Estimated by a model fitted to DFT

Compound & Method & Remark & Ideal work of separation [J/m2] \\
\hline
P63/mmc Ti2AlN(0001) on P4/mmm TiAlN2(001) [rock salt (100)] & surrogate r²SCAN+rVV10 & - & 3.2 \\
WO$_{3}$(001) (P4/nmm) covered by Nb$_{2}$GaC(0001) (P6$_{3}$/mmc) & surrogate r²SCAN+rVV10 & this method failed a lab check: work of separation & 2.93 \\
CuAu(101) (P4/mmm) covered by ZrB$_{2}$(0001) (P6/mmm) & surrogate r²SCAN+rVV10 & - & 3.8 \\
scheelite-structured BaWO$_{4}$(101)–La(111) interface & surrogate r²SCAN+rVV10 & this method failed a lab check: a work of adhesion's change between two substrates & 0.86 \\
RbTbSe$_{2}$(0001) (R$\bar{3}$m) covered by Bi$_{2}$Ru$_{2}$O$_{7}$(111) (Fd$\bar{3}$m) & surrogate r²SCAN+rVV10 & this method failed a lab check: work of separation & 0.5 \\
BaSiN$_{2}$(010) (Cmce) covered by IrO$_{2}$(100) (P4$_{2}$/mnm) & surrogate r²SCAN+rVV10 & this method failed a lab check: work of separation & 1.36 \\
WO$_{3}$(001) (P4/nmm) covered by LuS(100) (Fm$\bar{3}$m) & surrogate r²SCAN+rVV10 & this method failed a lab check: work of separation & 1.97 \\
TiN(100) (Fm$\bar{3}$m) covered by NbRu(101) (P4/mmm) & surrogate r²SCAN+rVV10 & - & 3.25 \\